Output of a DFT surrogate (not calculations)

WGaPt (#62) was studied in ML-DFT-r2SCAN, where its shear modulus equals 73 GPa.

Within ML-DFT-HSE06, an O vacancy in scandium(III) oxide (#12) (remark: further charges may be stable) is found to have a (1+/0) defect level above the top of the valence band of 4.15 eV.